A fitted model's guesses for materials that may not exist.

## Zn2SnO4 (space group P4122)
ML-r2SCAN results
static k value: 10.7

## ordered CaSnAs0.5P1.5 (space group No. 5)
ML-r2SCAN results
static k value: 14.1

## Ba2TiMoO6 (space group No. 36)
ML-r2SCAN+U and HSE06 results
static k value: 32.5

## ordered Na0.5Li0.5YF4 (space group No. 165)
ML-r2SCAN and HSE06 results
static k value: 10.0

## Sr3Cu3Sc4O12 (space group No. 140)
ML-r2SCAN and HSE06 results
static k value: 21.4

## CaTm2S4 (space group No. 62)
ML-r2SCAN and r2SCAN+rVV10 results
static k value: 14.8

## NaZn2InSeS3 (space group Cc)
ML-HSEsol results
static k value: 8.1

## Ba2SiTe2S2 (space group No. 2)
ML-r2SCAN results
static k value: 11.6

## LiErNb4O12 (space group No. 15)
ML-r2SCAN results
static k value: 26.1

## RaCaDy4O8 (space group No. 26)
ML-PBE0 results
static k value: 21.0

## Ag2CdSiTe2S2 (space group No. 42)
ML-r2SCAN results
static k value: 11.2

## SiWO4 (space group No. 11)
ML-r2SCAN+D4 results
static k value: 10.6